GaMoSbO6 [P42nm, no. 102] by ML-HSE06 -> estimated Eg 1.78 eV
TiTaONSe2 [P21, no. 4] by ML-r²SCAN+rVV10 -> bulk modulus B 95 GPa